Properties predicted by machine learning for known or invented materials (not calculations)

Calculations on the (010) surface of ZnSi2B12 (Pnma) with ML-RPBE yield a RPBE ΔE_ads(*H) of -0.73 eV.